A fitted model's guesses for materials that may not exist (not first-principles results).

At the ML-HSEsol level, Pb15 Sc1 Te16 (Im-3m) shows an estimated electronic band gap of 0.00 eV.

According to ML-HSE06, Br4 Cl2 Ge1 Hf1 (Cm) has an estimated electronic band gap of 3.76 eV.

According to ML-HSE06, B1 Ba2 P3 (Cmce) has an estimated electronic band gap of 1.06 eV.

According to ML-HSE06, Al2 Mg2 Na1 P1 Te4 (P2_1) has an estimated electronic band gap of 3.04 eV.

According to ML-HSE06+D3, Cd2 S8 Sn3 (C2/m) has an estimated electronic band gap of 1.83 eV.

At the ML-HSE06 level, C4 N1 Tc4 Ti1 Zr2 (P-6m2) shows an estimated electronic band gap of 0.00 eV.

At the ML-HSE06 level, Ra2GdIrO6 (Fm-3m) shows an estimated electronic band gap of 0.70 eV.

At the ML-HSE06 level, Ba1 K1 Nd1 O12 Sr1 Ti4 (Pmm2) (remark: 4f levels left out) shows an estimated electronic band gap of 3.59 eV.

According to ML-HSE06, Cu5 Ni1 (P4/mmm) has an estimated electronic band gap of 0.00 eV.

According to ML-DD-r²SCANH, LiBeVO4 (I-4) has an estimated electronic band gap of 6.95 eV.

At the ML-HSE06 level, S4 Te1 Zn1 (I4_1md) shows an estimated electronic band gap of 0.44 eV.

At the ML-GW (G₀W₀@HSE06) level, Cu2 Hg1 S1 Se3 Sn1 (Cm) shows an estimated electronic band gap of 0.25 eV.

At the ML-HSE06 level, C7H5Cl2NO (Cc) shows an estimated electronic band gap of 4.18 eV.

According to ML-HSE06, Mg1 O9 Si4 (P-6c2) has an estimated electronic band gap of 6.51 eV.

At the ML-HSE06 level, B1 Cs1 O4 Ti1 (F-43m) shows an estimated electronic band gap of 5.61 eV.

At the ML-HSE06 level, strontium disulfide (SrS2) (Pa-3) shows an estimated electronic band gap of 3.56 eV.

According to ML-HSE06, Ba1 N2 Sn1 (R-3m) has an estimated electronic band gap of 1.66 eV.

According to ML-HSE06, Br1 Cs2 Dy3 Na3 O8 (C2/m) (remark: 4f levels left out) has an estimated electronic band gap of 2.01 eV.

At the ML-HSE06 level, Np1 O6 Rb2 Y1 (Fm-3m) shows an estimated electronic band gap of 2.96 eV.

At the ML-HSE06 level, Rb2MgGeTe4 (I-42m) shows an estimated electronic band gap of 1.48 eV.

According to ML-HSE06, Y(HCO2)3 (R3m) has an estimated electronic band gap of 5.86 eV.

At the ML-GW (G₀W₀@r²SCAN) level, CSn2O4 (P42/mbc) shows an estimated electronic band gap of 4.17 eV.

According to ML-HSE06, As1 N2 P1 Zn6 (Pmn2_1) has an estimated electronic band gap of 0.80 eV.

At the ML-HSE06 level, Al1 Cs3 O6 Sb2 (P-3m1) shows an estimated electronic band gap of 3.77 eV.